compound	space group	theory	remark	highest Γ-point phonon frequency [cm⁻¹]
zinc cobalt tantalum nitride Zn3CoTaN4	#35	ML-r2SCAN meta-GGA	without LO-TO splitting	845
Cr3Fe3AsBr10	P-42m	ML-r2SCAN+U	without LO-TO splitting	292